compound, symmetry, functional, rigidity modulus [GPa]
Sc4Ti22In24W3N4, F-43m, ML-DFT-PBEsol, 57